Neural-network predictions for possibly hypothetical materials (not simulated directly).

We ran ML-DFT-r2SCAN on O<sub>45</sub>Sn<sub>15</sub>Ta<sub>2</sub>TiZn<sub>8</sub> (Pmmm) (calculated at 300 K) and found that its heat-capacity-weighted relative anharmonic linewidth (% of phonon frequency) is 2.1.
We ran ML-r2SCAN+U on Mg2Co2Ni3PoO11 (P-1) (at 300 K) and found that its heat-capacity-weighted relative anharmonic linewidth (% of phonon frequency) is 1.2.